# Surrogate-model predictions for materials that may not exist (not simulated directly)

Task: estimate the ML-RPBE result for NbNi3 (001) (Pmmn).
Answer: adsorption energy of CO by RPBE -1.45 eV

Task: estimate the ML-HSE result for EuCoP (P4/mmm).
Answer: estimated band gap 0.00 eV

Q: What does ML-r²SCAN give for K5Nd2Tm3Ge5O20 (Fddd)?
A: The electron effective mass is 0.48 m_e.

Task: estimate the ML-r2SCAN+rVV10 result for monolayer WSi2N4 on Cu(100).
Answer: unrelaxed work of separation 0.48 J/m²